| Crystal | Method | Remark | Result |
|---|---|---|---|
| non-crystalline Y0.53Si0.47O1.58N0.1 | ML-DFT (r2SCAN) | a learned potential made the glass | predicted gap with tail states 4.12 eV |
| non-crystalline SiO2–La2O3–TiO2 (67.1 mol% SiO2, 22 mol% La2O3, 11 mol% TiO2) | ML-DFT (r2SCAN) | a learned potential made the glass | predicted gap with tail states 3.65 eV |
| non-crystalline Se48As27Te18Sb7 | ML-r²SCAN+D3 | a learned potential made the glass | predicted band gap excluding tail states 1.36 eV |
| non-crystalline SiO2–La2O3 (77.3 mol% SiO2, 22.7 mol% La2O3) | ML-hybrid DFT (HSE06) | a learned potential made the glass | predicted gap with tail states 5.80 eV |
| non-crystalline SiO2–Ta2O5–TiO2 (59 mol% SiO2, 28.2 mol% Ta2O5, 12.8 mol% TiO2) | ML-DFT (r2SCAN) | a learned potential made the glass | predicted gap with tail states 3.64 eV |
| amorphous Si46Sc28Ta26 oxynitride with 30% N | ML-DFT (r2SCAN) | a learned potential made the glass | predicted gap with tail states 2.85 eV |
| non-crystalline Te54Ge14S14Se10As8 | ML-hybrid DFT (HSE06) | a learned potential made the glass | predicted band gap excluding tail states 1.55 eV |
| amorphous As58Al42 oxynitride with 32% N | ML-hybrid DFT (HSE06) | a learned potential made the glass | predicted gap with tail states 3.57 eV |
| non-crystalline As70Te30 | ML-hybrid DFT (HSE06) | a learned potential made the glass | predicted band gap excluding tail states 1.44 eV |
| non-crystalline Sb61Se23Si16 | ML-hybrid DFT (HSE06) | a learned potential made the glass | predicted band gap excluding tail states 1.38 eV |
| non-crystalline Ge51Te31Se18 | ML-hybrid DFT (HSE06) | a learned potential made the glass | predicted band gap excluding tail states 1.38 eV |
| non-crystalline S40Se39Ge21 | ML-r²SCAN+D3 | a learned potential made the glass | predicted band gap excluding tail states 2.06 eV |
| amorphous Si57Mg24Ta19 oxynitride with 11% N | ML-hybrid DFT (HSE06) | a learned potential made the glass | predicted gap with tail states 4.31 eV |
| non-crystalline Si0.63Ti0.37O1.11N0.6 | ML-DFT (r2SCAN) | a learned potential made the glass | predicted gap with tail states 1.95 eV |
| non-crystalline Si0.87Ta0.07Ti0.06O1.86N0.12 | ML-DFT (r2SCAN) | a learned potential made the glass | predicted gap with tail states 2.93 eV |
| amorphous Ta61Si39 oxynitride with 18% N | ML-DFT (r2SCAN) | a learned potential made the glass | predicted gap with tail states 2.77 eV |
| non-crystalline Te74As26 | ML-hybrid DFT (HSE06) | a learned potential made the glass | predicted band gap excluding tail states 1.22 eV |
| amorphous La54Ti36Si10 oxide | ML-DFT (r2SCAN) | a learned potential made the glass | predicted gap with tail states 3.62 eV |
| non-crystalline S68Ge22Ga10 | ML-hybrid DFT (HSE06) | a learned potential made the glass | predicted band gap excluding tail states 2.84 eV |
| amorphous La82Si18 oxide | ML-DFT (r2SCAN) | a learned potential made the glass | predicted gap with tail states 4.02 eV |
| non-crystalline Al2O3–SiO2–SrO (31.6 mol% Al2O3, 43.4 mol% SiO2, 25 mol% SrO) | ML-DFT (r2SCAN) | a learned potential made the glass | predicted gap with tail states 4.29 eV |
| non-crystalline S92Ge8 | ML-r²SCAN+D3 | a learned potential made the glass | predicted band gap excluding tail states 2.51 eV |
| amorphous Y43Si30Al27 oxide | ML-DFT (r2SCAN) | a learned potential made the glass | predicted gap with tail states 4.51 eV |
| non-crystalline As53Te24Ge17Se6 | ML-r²SCAN+D3 | a learned potential made the glass | predicted band gap excluding tail states 1.16 eV |